Estimated by a model fitted to DFT

orthorhombic Ag2SO4 (001) deposited on xenotime TbPO4 (110) was studied in ML-estimated r²SCAN+rVV10, where its separation work equals 1.14 J m-2. Within ML-estimated r²SCAN+rVV10, monoclinic HfS3 (001) deposited on tetragonal Ba3SiO5 (001) is found to have a separation work of 0.44 J m-2. hexagonal Tm (10-10) deposited on cubic V3Sn (100) was studied in ML-estimated r²SCAN+rVV10, where its separation work equals 3.04 J m-2. Within ML-estimated r²SCAN+rVV10, orthorhombic CoGe2 (110) deposited on 6H SiC (0001)B (remark: this method failed a lab check: work of separation) is found to have a separation work of 3.29 J m-2. L12 VIr3 (111) deposited on cubic Si (100) was studied in ML-estimated r²SCAN+rVV10 (remark: this method failed a lab check: work of separation), where its separation work equals 3.63 J m-2. hexagonal Ti (0001) deposited on C40 TaGe2 (10-11) was studied in ML-estimated r²SCAN+rVV10, where its separation work equals 4.01 J m-2. rhombohedral CrCl3 (0001) deposited on tetragonal CuGaS2 (103) was studied in ML-estimated r²SCAN+rVV10, where its separation work equals 0.27 J m-2. Pbcm TlF(100) on I4/mmm Bi2O2Se(112) was studied in ML-estimated r²SCAN+rVV10, where its separation work equals 0.34 J m-2. rutile RuO2 (101) deposited on monoclinic ZnSiO3 (100) was studied in ML-estimated r²SCAN+rVV10 (remark: this method failed a lab check: work of separation), where its separation work equals 1.27 J m-2. monoclinic Cu2GeS3 (010) deposited on orthorhombic GdAlO3 (100) was studied in ML-estimated r²SCAN+rVV10, where its separation work equals 1.33 J m-2. Within ML-estimated r²SCAN+rVV10, cubic Li2Te (111) deposited on cubic Mg2Sn (111) is found to have a separation work of 0.89 J m-2. I4/mmm TiGa3(112) on I4/mmm Gd2BiO2(101) was studied in ML-estimated r²SCAN+rVV10, where its separation work equals 1.47 J m-2.